{"compound": "SrLaTa2", "space_group": "Amm2, no. 38", "method": "ML-DFT-r2SCAN", "elastic constant (C33) [GPa]": 55}
{"compound": "Ca21GaBOs7C28", "space_group": "C2/m", "method": "ML-DFT-r2SCAN", "elastic constant (C33) [GPa]": 154}
{"compound": "MnCuSb", "space_group": "Pnma, no. 62", "method": "ML-DFT-r2SCAN", "elastic constant (C33) [GPa]": 135}
{"compound": "Zr2Ir2Sn", "space_group": "P4/mbm, no. 127", "method": "ML-DFT-r2SCAN", "elastic constant (C33) [GPa]": 252}
{"compound": "Zn3Po2Se", "space_group": "Cc, no. 9", "method": "ML-r2SCAN+rVV10 and r2SCAN", "elastic constant (C33) [GPa]": 87}
{"compound": "Pd5AgP", "space_group": "P4/mmm, no. 123", "method": "ML-DFT-r2SCAN", "elastic constant (C33) [GPa]": 232}
{"compound": "CaMgSi", "space_group": "P21/c, no. 14", "method": "ML-DFT-r2SCAN", "elastic constant (C33) [GPa]": 98}
{"compound": "Zn10Ag5Ge6Pt3", "space_group": "C2/c", "method": "ML-DFT-r2SCAN", "elastic constant (C33) [GPa]": 146}
{"compound": "Sr2RhAuSi", "space_group": "P4/mmm, no. 123", "method": "ML-DFT-r2SCAN", "elastic constant (C33) [GPa]": 193}
{"compound": "Na5MgV3O11", "space_group": "Cm", "method": "ML-DFT-r2SCAN", "elastic constant (C33) [GPa]": 100}
{"compound": "CoZr3", "space_group": "I4/mmm, no. 139", "method": "ML-DFT-r2SCAN", "elastic constant (C33) [GPa]": 152}
{"compound": "Na2Cd(PO3)4", "space_group": "P21/c, no. 14", "method": "ML-DFT-r2SCAN", "elastic constant (C33) [GPa]": 88}
{"compound": "MgCo4Si3", "space_group": "P4/mmm, no. 123", "method": "ML-DFT-r2SCAN", "elastic constant (C33) [GPa]": 305}
{"compound": "Sc3Sb2F", "space_group": "P-3m1, no. 164", "method": "ML-DFT-r2SCAN", "elastic constant (C33) [GPa]": 111}
{"compound": "Mg4GaSn9Au", "space_group": "P4/mmm", "method": "ML-DFT-r2SCAN", "elastic constant (C33) [GPa]": 62}
{"compound": "Mg3ReBr7", "space_group": "P63/mmc, no. 194", "method": "ML-DFT-r2SCAN", "elastic constant (C33) [GPa]": 41}